Surrogate-model predictions for real and hypothetical materials (not simulated directly)

With ML-r²SCAN, we obtain for monoclinic K2C2O4 (potassium ethanedioate) (space group P21/c) (remark: without LO-TO splitting) a maximum zone-center phonon frequency (no LO-TO splitting) of 1652 cm^-1.